The numbers that follow are not calculations or measurements: all are machine-learned estimates of what the specified method would give. Some random noise has been added.

For the segregation energy (negative when the best interface site is more stable than a site inside the semiconductor) for the Zr₂Rh/Ge(111) interface with substitutional antimony (remark: an idealized interface), the ML-predicted r2SCAN value is -1.40 eV.
For the E_bind (neutral defects, > 0 is attractive) of Ba on Sn's site next to interstitial Ti in alpha-SnO (P4/nmm), ML-predicted HSE06 yields 0.88 eV.
The ML-predicted r2SCAN value of the dopant segregation energy (best interface site relative to the semiconductor interior, negative if the interface is preferred) for boron on a host lattice site at the interface of SiGe(110) with an overlayer of Nb (bcc) (remark: an idealized interface) is -0.35 eV.
Using ML-predicted r2SCAN, we find that the bulk-to-interface segregation energy for one silver atom in an interstitial position where ZrGe₂ (C49) meets Si(100) (remark: an idealized interface) is -1.6 eV.
Q: What is the ML-predicted r2SCAN segregation energy (energy change on moving the dopant from inside the semiconductor to its most stable interface site) for zinc on the Si sublattice at the Si(111) face beneath a layer of LaGe (relaxed from COD 7222537) (remark: an idealized interface)? A: about -1.4 eV.
Within the ML-predicted HSE06 approximation, the E_bind (neutral defects, positive = bound) for As on Si's site next to Mn on Si's site in diamond cubic Si (Fd-3m) takes the value about 1.9 eV.
For the Sc_Be–Sc_Be center in wurtzite BeO, the pairing energy (neutral pair from neutral constituents, energy cost of separating the pair) at the ML-predicted HSE06 level of theory is 0.08 eV.
For the work of separation (relaxed, with the impurity staying on whichever surface gives the lower energy) of an overlayer of Pt(111) on PbF₂(111) (fluorite type) with chlorine at 8.3 atoms per nm² at the buried interface (remark: not checked against measurements), ML-predicted r2SCAN yields 0.1 J/m².
Next is the (Ni_i–Sb_O) defect complex in zircon-type HfSiO4, where ML-predicted HSE06 puts the association energy for neutral pair from neutral constituents (> 0 is attractive) at about 4.50 eV.
